Formula & Space group & Functional & Estimated electronic band gap [eV] \\
\hline
InBiTe$_6$Pb$_3$ & Ima2, No. 46 & ML-DFT (r2SCAN) & 0.92 \\
WPd$_6$Pt$_2$ & C2/m, No. 12 & ML-DFT (r2SCAN) & 0.00 \\
Rb4ZnSi2O7 & P-1 & ML-DFT (r2SCAN) & 4.01 \\
AuBe$_2$ & P-3m1, No. 164 & ML-DFT (PBEsol) & 0.00 \\
La$_3$Cu$_6$Ga$_5$ & Immm, No. 71 & ML-DFT (r2SCAN) & 0.00 \\
Mg$_3$Bi$_2$Sb$_4$ & Amm2, No. 38 & ML-DFT (r2SCAN) & 0.00 \\
Sr$_6$MnFe$_2$WO$_{14}$ & P4/n, No. 85 & ML-r²SCAN+U & 1.26 \\
Th$_2$Ir$_3$Al & R-3m, No. 166 & ML-DFT (r2SCAN) & 0.00 \\